Estimates from a network trained on simulations for real and hypothetical materials

With ML-HSE, we obtain for a (010)-oriented surface of orthorhombic B<sub>2</sub>CsO<sub>6</sub>Ta (No. 31) (from the bulk band edges) a valence band maximum below the vacuum level of 6.8 eV. With ML-r²SCAN, we obtain for a (001)-oriented surface of tetragonal CaO<sub>4</sub>W (from the bulk band edges) a valence band maximum below the vacuum level of 7.9 eV. With ML-HSE, we obtain for a (010)-oriented surface of monoclinic HoO<sub>4</sub>Pa (No. 15) (from the bulk band edges) (remark: 4f levels left out) a valence band maximum below the vacuum level of 8.1 eV. With ML-HSE, we obtain for a (001)-oriented surface of monoclinic C<sub>4</sub>H<sub>14</sub>MgO<sub>4</sub>N<sub>2</sub> (No. 14) (from the bulk band edges) a valence band maximum below the vacuum level of 6.8 eV. With ML-HSE, we obtain for a (010)-oriented surface of orthorhombic FeNbO<sub>4</sub> (No. 52) (from the bulk band edges) a valence band maximum below the vacuum level of 8.2 eV. Calculations on the (210) surface of IrPSe (Pmn21) (from the bulk band edges) with ML-HSE yield a valence band maximum below the vacuum level of 5.7 eV. Calculations on the (10-11) surface of CsRhCdH6 (P312) (from the bulk band edges) with ML-HSE yield a valence band maximum below the vacuum level of 5.7 eV. Calculations on a (001)-oriented surface of tetragonal O<sub>6</sub>Sc<sub>2</sub>W (No. 121) (from the bulk band edges) with ML-HSE yield a valence band maximum below the vacuum level of 8.9 eV. With ML-HSE, we obtain for a (110)-oriented surface of monoclinic C<sub>3</sub>Dy<sub>2</sub>Lu<sub>5</sub>N<sub>23</sub>Si<sub>9</sub> (No. 12) (from the bulk band edges) (remark: 4f levels left out) a valence band maximum below the vacuum level of 6.3 eV. With ML-HSE, we obtain for a (010)-oriented surface of orthorhombic InN<sub>4</sub>TaZn<sub>2</sub> (No. 31) (from the bulk band edges) a valence band maximum below the vacuum level of 6.3 eV. Calculations on a (201)-oriented surface of orthorhombic Ba<sub>2</sub>O<sub>4</sub>Zr (No. 55) (from the bulk band edges) with ML-r²SCAN yield a valence band maximum below the vacuum level of 3.9 eV. With ML-r²SCAN, we obtain for a (11-1)-oriented surface of monoclinic HfO<sub>8</sub>Se<sub>2</sub> (No. 15) (from the bulk band edges) a valence band maximum below the vacuum level of 9.3 eV.